VTi4C5 (vanadium titanium carbide) (space group P4/mmm) by ML-r²SCAN → compression modulus 278 GPa
RbSbO3 (space group R-3) by ML-r²SCAN → static dielectric constant ε0 7.7
MgNi5Ge56Pd (space group Amm2) by ML-r²SCAN → G-modulus 44.9 GPa
Cs3Pa3GeC14 (space group P42/n), (120)-oriented surface by ML-r²SCAN → F adsorption energy (r2SCAN) -1.85 eV
non-crystalline Si0.55La0.27Zr0.12Hf0.06O1.865 by ML-r²SCAN (remark: a learned potential made the glass) → static dielectric constant ε0 11.5
La3InSe2 (space group Immm), (103) surface by ML-r2SCAN+rVV10 → work function 3.16 eV
La4Rh3 on CdS(10-10) by ML-r2SCAN with HSE06 band edges (remark: this method failed a lab check) → electron Schottky barrier -0.23 eV
SrCu2GeS4 (space group I-42m) by ML-DD-r2SCANH with spin-orbit coupling → estimated energy gap 2.20 eV
La-Ni compound LaNi (space group P63/mmc) by ML-r²SCAN → intrinsic resistivity at 300 K 49 μΩ-cm
Ti-W compound TiW31 (space group Fm-3m), (110)-oriented surface by ML-r²SCAN → work function 4.83 eV
K3Mg2SbO6 (space group I4/m) by ML-r2SCAN+rVV10 → hole mass 3.3 m_e
junction between PbTi0.25Sn0.75O3 and Ba0.5Sr0.5Sn0.25Ti0.75O3, coherently strained to (001)-oriented GdScO3 by an ML model of a dielectric-dependent hybrid + SOC (remark: this method failed a lab check) → conduction band step from PbSn0.75Ti0.25O3 to Ba0.5Sr0.5Sn0.25Ti0.75O3 -0.39 eV